Estimates for ideal, clean interfaces

| Compound | Method | Remark | Work of separation [J/m²] |
|---|---|---|---|
| hexagonal Ru(10-10) on top of cubic BaO(100) | ML-estimated r²SCAN+rVV10 | this method failed a lab check: work of separation | 1.37 |
| monoclinic SrNb2O6(011) on top of rhombohedral LaCuO2(01-12) | ML-estimated r²SCAN+rVV10 | - | 1.03 |